compound & symmetry & case & method & remark & result \\
\hline
Y4AgGa12 & Im-3m & - & ML-DFT-r2SCAN & - & plasma frequency 4.15 eV \\
HfZr15O32 & I-42m & (001) surface, from the bulk band edges & ML-DFT-r2SCAN & - & ionization potential 8.06 eV \\
Ir(001) on HfSiO4(100) (zircon structure) & - & - & ML-r2SCAN+rVV10 with HSE06 band edges & - & electron barrier 3.27 eV \\
Cs11Cd2H30Rh5 & P21 & - & ML-DFT-r2SCAN & - & formation energy -0.33 eV per atom \\
Sr2Tl2NiO2Se2 & I4/mmm & neutral Se vacancy, Se-rich & ML-DFT-r2SCAN & - & formation energy 2.71 eV \\
CsErZnTe3 & Cmcm & - & ML-DFT-r2SCAN & - & shear modulus 13.0 GPa \\
AmP5O14 & Pnma & - & ML-DFT-r2SCAN & - & mean lattice thermal conductivity with one isotope of each element at 300 K by the Boltzmann equation in r2SCAN 1.70 W/(m K) \\
a-P0.39Al0.37Si0.13Ti0.11O2.01 & - & - & ML-DFT-r2SCAN & a learned potential made the glass & static dielectric constant 5.93 \\
amorphous V0.6Zr0.4O2.3 on GaN & - & - & ML-r2SCAN with hybrid band edges & a learned potential made the glass; this method failed a lab check & electron barrier 0.76 eV \\
TlLa2AlTa2O10 & C2/c & - & ML-DFT-r2SCAN & - & mean electron effective mass 1.12 electron masses \\
ZnGa2TeSe5 & P-1 & (0 1 0) face & ML-r2SCAN+rVV10 & - & ionization potential 5.49 eV \\
Co5Rh6Ge & P-3m1 & (Ge_Co + Co_Ge) defect complex, charge: 0 & ML-DFT-r2SCAN & - & energy to exchange two nearby atoms 0.30 eV \\
hexagonal BN(0001)/monoclinic Zn2V2O7(110) & - & - & ML-r2SCAN+rVV10 with HSE06 band edges & - & valence offset (film less substrate) 1.68 eV \\
vanadium(V) oxide (V2O5) & Cmcm & (0 2 3) face & ML-RPBE & - & adsorption energy of S by RPBE 1.33 eV \\
Ra7Th(BO3)6 & R-3 & O-site vacancy, under the most favorable growth conditions for the defect & ML-r2SCAN with HSE06 band edges & further charges may be stable & formation energy with Fermi level in mid gap 0.78 eV \\
cubic GaP(110)/rhombohedral CuAlO2(01-12) & - & - & ML-r2SCAN+rVV10 with HSE06 band edges & - & valence offset (film less substrate) 0.66 eV \\
W3Se10 & C2 & - & ML-r2SCAN+rVV10 & - & hole mass 2.01 m_e \\
Mg4Ni3Ag & R-3m & - & ML-DFT-r2SCAN & - & bulk modulus 89 GPa \\
Mg5CBi2 & P4/mmm & - & ML-r2SCAN+rVV10 & - & formation energy -0.13 eV per atom \\
SrCaAuAl & Amm2 & - & ML-DFT-r2SCAN & - & formation energy -0.52 eV per atom \\
Mg2ZnGeO4 & I-4 & - & ML-DFT-r2SCAN & - & estimated band gap 2.20 eV \\
gadolinium fluoride (GdF3) & Pnma & - & ML-DFT-HSE06 & - & electronic permittivity 2.55 \\
LaSi2 contact to H-terminated diamond(111) & - & - & ML-r2SCAN with HSE06 band edges & this method failed a lab check & electron barrier 3.50 eV \\
NbBSe & R-3m & - & ML-rev-vdW-DF2 & - & estimated band gap 0.00 eV \\
Sn impurity in Mo at T = 650 K & - & - & ML-DFT-r2SCAN & - & free energy of segregation to grain boundaries -0.92 eV \\
Ag2(OH)I & Pnma & I self-interstitial & ML-DD-RSH-CAM & further charges may be stable & transition level above valence band (+1/0) 1.27 eV \\
orthorhombic SrGd2O4(001)/cubic Li2AgSb(110) & - & - & ML-r2SCAN+rVV10 with HSE06 band edges & 4f levels left out & valence offset (film less substrate) -3.81 eV \\
Pb2HfWO6 & P21/c & - & ML-DFT-r2SCAN & - & bulk modulus 164 GPa \\
Sr3TiNb4O15 & P-4 & - & ML-TASK & - & estimated band gap 3.77 eV \\
a-Ge0.4As0.31Se0.29 & - & - & ML-r2SCAN+rVV10 & a learned potential made the glass & Young's modulus 36.9 GPa \\
rubidium magnesium iodide (RbMgI3) & P63/mmc & (0001) face & ML-DFT-r2SCAN & - & ionization potential 5.96 eV \\
CaSiAs2 & I-42d & (1 1 0) face & ML-DFT-r2SCAN & - & ionization potential 4.47 eV \\